Estimates, from a fitted model

For each compound: ML-estimated c-axis length [Å]; ML-estimated formation enthalpy [eV per atom]; ML-estimated thermal conductivity κ [W/m·K]
LiCu2Se2 (I4/mmm): 11.85, -0.56, 7.9
Ce5Si3 (I4/mcm): 7.96, -0.72, 1.47
Mn0.3Cd0.7Te (P63/mmc): 9.60, -0.51, 1.39
YAsRh (P-6m2): 5.38, -1.2, 8.1
Ni0.12Sn0.88Te (R3m): 18.12, -0.27, 0.77
CuInS0.76Se1.24 (I-42d): 12.03, -0.55, 3.93